Machine-learning estimates, not calculations

Compound, Theory, W_sep [J m-2]
HoTe(100) (Fm-3m)/BaAg5(0001) (P6/mmm), ML-estimated r2SCAN+rVV10, 1.26
Pd4Se(110) (P-42_1c)/Zr3Ge(100) (P4_2/n), ML-estimated r2SCAN+rVV10, 4.78